* amorphous ZrO2 with a crystalline Hf3Sc overlayer, with 4.5 interfacial O atoms per nm²: ML-r²SCAN (remark: a learned potential made the glass; this method failed a lab check) effective work function 3.46 eV
* Ta2WSeS5 (space group Cm): ML-r2SCAN+D4 shear modulus 31.8 GPa
* CaMnSi4Se5S5 (space group P-1): ML-HSE06 predicted band gap 3.16 eV
* Hf3Fe5Te2F30 (space group P-1): ML-r2SCAN+U (remark: without LO-TO splitting) top optical phonon 668 cm-1
* NdBi (space group P63/mmc): ML-r²SCAN mean linear thermal expansion at 300 K 11.1 ppm/K
* CaNiP2O7 (space group P-1): ML-r2SCAN+U mean electron mass 29 m_e
* Al3SbTe2Se (space group Pc), Be_Al defect: an ML model of the study of a defect (r2SCAN+rVV10, against HSE06's band edges, with one trapped carrier's self-interaction removed) (remark: further charges may be stable) defect's formation energy in mid-gap, under the growth that favours it 0.46 eV
* amorphous Sn23Zn7.9Ca3.8Ga3O62.3: ML-r²SCAN (remark: a learned potential made the glass) static dielectric constant 14.3